Machine-learning estimates, not calculations

* baddeleyite (ZrO2), interstitial O paired with N occupying one O site at nearest-neighbour distance: ML-predicted HSE06 binding energy for all-neutral constituents 1.33 eV